Values estimated by a neural network (not calculations):

Task: estimate the ML-r2SCAN result for the (21-30) facet of hexagonal CoAu2Al [P6_3/mmc].
Answer: vacuum work function 4.77 eV

Q: What does ML-r2SCAN give for the (10-10) facet of hexagonal Na2MgPt3 [P6_3/mmc]?
A: The vacuum work function is 3.12 eV.

Q: What does ML-r2SCAN give for the (211) facet of tetragonal CaMnFeAs2 [I-4m2]?
A: The vacuum work function is 3.84 eV.

Task: estimate the ML-r2SCAN result for the (114) facet of tetragonal CaLaN4 [I4_1/amd].
Answer: vacuum work function 2.31 eV

Task: estimate the ML-r2SCAN result for the (211) facet of cubic Zr2RuCo [Fm-3m].
Answer: vacuum work function 3.55 eV

Q: What does ML-r2SCAN give for the (001) facet of orthorhombic Zr4CaO2 [Cmcm]?
A: The vacuum work function is 3.22 eV.

Task: estimate the ML-r2SCAN result for the (301) facet of tetragonal Hf8Sb [I4/mmm].
Answer: vacuum work function 4.21 eV

Q: What does ML-r2SCAN give for the (110) surface of HoB6 [Pm-3m]?
A: The vacuum work function is 3.98 eV.

Task: estimate the ML-r2SCAN+rVV10 result for the (010) surface of Y7Co2S2 [Imm2].
Answer: vacuum work function 3.17 eV

Q: What does ML-r2SCAN give for the (001) surface of MgZr8 [C2/m]?
A: The vacuum work function is 3.72 eV.

Task: estimate the ML-r2SCAN+D4 result for the (041) facet of orthorhombic TiY [Cmcm].
Answer: vacuum work function 3.23 eV

Q: What does ML-r2SCAN give for the (201) facet of orthorhombic YSc5Ni12Os3 [Cmmm]?
A: The vacuum work function is 4.01 eV.

Q: What does ML-r2SCAN+rVV10 give for the (30-1) facet of monoclinic Ho2Sb5 [P2_1/m]?
A: The vacuum work function is 4.51 eV.

Task: estimate the ML-r2SCAN result for the (100) surface of NiSiGe [F-43m].
Answer: vacuum work function 4.63 eV

Task: estimate the ML-r2SCAN result for the (103) facet of tetragonal WGa [P4/nmm].
Answer: vacuum work function 4.54 eV

Q: What does ML-r2SCAN give for the (31-1) facet of monoclinic Y2Sc3O7 [C2/m]?
A: The vacuum work function is 2.25 eV.